Properties predicted by machine learning for possibly hypothetical materials:

## MgInAlS4 (Pnma, #62)
ML-HSE06 hybrid DFT results
predicted least direct gap with spin-orbit coupling: 3.2 eV

## RbPTeO5 (P31c, #159)
ML-r2SCAN meta-GGA results
predicted least direct gap with spin-orbit coupling: 4.2 eV

## CsCeH5 (C2/c, #15)
ML-HSE06 hybrid DFT results
predicted least direct gap with spin-orbit coupling: 2.4 eV

## Rb3CaSn2I9 (P-3m1, #164)
ML-HSE06 hybrid DFT results
predicted least direct gap with spin-orbit coupling: 2.2 eV

## Nb8SI20Br3 (Pmn21)
ML-r²SCAN+rVV10 results
predicted least direct gap with spin-orbit coupling: 0.4 eV

## RuTeSe (P213, #198)
ML-HSE06 hybrid DFT results
predicted least direct gap with spin-orbit coupling: 1.2 eV

## Ge2S3 (Pnma, #62)
ML-GW (G0W0@r²SCAN) results
predicted least direct gap with spin-orbit coupling: 1.5 eV

## Gd3BiO6 (C2/m, #12)
ML-HSE06 hybrid DFT results
predicted least direct gap with spin-orbit coupling: 3.4 eV

## C2H2N8O3Pb (C2/c, #15)
ML-HSE06 hybrid DFT results
predicted least direct gap with spin-orbit coupling: 4.2 eV

## KSnYBr6 (P-31c)
ML-r²SCAN+rVV10 results
predicted least direct gap with spin-orbit coupling: 3.6 eV

## RbHICl (P-1)
ML-HSE06 hybrid DFT results
predicted least direct gap with spin-orbit coupling: 4.9 eV

## NaScI4 (C2/m, #12)
ML-HSE06 hybrid DFT results
predicted least direct gap with spin-orbit coupling: 2.4 eV

## SrSn(BO3)2 (R-3, #148)
ML-GW (G0W0@r²SCAN) results
predicted least direct gap with spin-orbit coupling: 7.4 eV

## TaNb8V3N20 (Cmcm)
ML-HSE06 hybrid DFT results
predicted least direct gap with spin-orbit coupling: 1.2 eV

## Fr7K4RbLa4F24 (P-1)
ML-HSE06 hybrid DFT results
predicted least direct gap with spin-orbit coupling: 7.5 eV

## TlSbLa2S6 (P-1, #2)
ML-HSE06 hybrid DFT results
predicted least direct gap with spin-orbit coupling: 2.2 eV

## strontium orthotellurate (P21/c, #14)
ML-r2SCAN meta-GGA results
predicted least direct gap with spin-orbit coupling: 4.4 eV

## Cd3AsI2Cl (Pm)
ML-r²SCAN+rVV10 results
predicted least direct gap with spin-orbit coupling: 1.3 eV

## Cs2Ho2PdBr9F (P1, #1)
ML-r²SCAN+rVV10 results
remark: 4f levels left out
predicted least direct gap with spin-orbit coupling: 1.5 eV

## Ca4PdSe3 (R-3m, #166)
ML-HSE06 hybrid DFT results
predicted least direct gap with spin-orbit coupling: 1.3 eV

## CaTaSbO6 (P-31c, #163)
ML-r2SCAN meta-GGA results
predicted least direct gap with spin-orbit coupling: 3.9 eV

## ScAlSi2O7 (P21/c, #14)
ML-r2SCAN meta-GGA results
predicted least direct gap with spin-orbit coupling: 5.3 eV

## BiAtCl2 (C2/m, #12)
ML-r²SCAN+rVV10 results
predicted least direct gap with spin-orbit coupling: 1.3 eV

## HfRhBi (F-43m)
ML-HSE06 hybrid DFT results
predicted least direct gap with spin-orbit coupling: 0.8 eV